Machine-learning estimates for real and hypothetical materials:

Formula & Symmetry & Theory & SOC-corrected r2SCAN band gap [eV] \\
\hline
Ta$_{6}$Hf$_{2}$O$_{19}$ & No. 193 & ML-r²SCAN + SOC & 3.59 \\
C$_{6}$F$_{5}$I$_{3}$Se & No. 15 & ML-r²SCAN + SOC & 2.03 \\
Ga2Te3S & Cmm2 & ML-r²SCAN + SOC & 0.76 \\
Ba8AgSb5 & I-4 & ML-r²SCAN + SOC & 1.01 \\
N$_{5}$H$_{16}$CdI$_{2}$O$_{9}$P$_{2}$ & No. 2 & ML-r²SCAN + SOC & 2.76 \\
ZnGeF4 & Amm2 & ML-r²SCAN + SOC & 4.14 \\
Sr$_{3}$As$_{2}$O & No. 55 & ML-r²SCAN + SOC & 0.80 \\
C$_{8}$H$_{13}$NO$_{5}$S & No. 36 & ML-r²SCAN + SOC & 4.06 \\
indium(I) fluoride & No. 63 & ML-r²SCAN + SOC & 0.61 \\
C$_{2}$H$_{8}$N$_{4}$O$_{6}$Zn & No. 2 & ML-r²SCAN + SOC & 4.43 \\
BiBa$_{3}$Na$_{3}$As$_{2}$ & No. 189 & ML-r²SCAN + SOC & 0.88 \\
Cs3In2(PO4)3 & C2/c & ML-r²SCAN + SOC & 4.01 \\